Machine-learning estimates for possibly hypothetical materials.

crystal, space group, functional, result
Sc2Ni3RhZr4, "P-3m1, #164", ML-DFT-r2SCAN, ħω_p 3.11 eV
ZnInCuPd3, "P-4m2, #115", ML-DFT-r2SCAN, ħω_p 6.72 eV
Mn2TaSe4, "P-1, #2", ML-DFT-r2SCAN, ħω_p 0.72 eV
TiCu3Si3, "P-1, #2", ML-DFT-r2SCAN, ħω_p 3.21 eV
PdPt7Si2, "I4/mmm, #139", ML-DFT-r2SCAN, ħω_p 5.13 eV
Co4Ni4ZnAg, "Cmmm, #65", "ML-r2SCAN, from the Fermi surface", average plasma frequency ω_p 5.65 eV
Ag5Sr4, I4/m, ML-DFT-r2SCAN, ħω_p 3.49 eV
Mg3PtTi2, "P4/mmm, #123", ML-DFT-r2SCAN, ħω_p 3.29 eV
Sn4SbAs5, "R-3m, #166", ML-DFT-r2SCAN, ħω_p 7.96 eV
Sr6PdZn, "P-31c, #163", ML-DFT-r2SCAN, ħω_p 1.82 eV
L12 LiAu3, -, "ML-r2SCAN, from the Fermi surface", average plasma frequency ω_p 7.05 eV
ScAgInSn, Pmmm, ML-DFT-r2SCAN, ħω_p 5.32 eV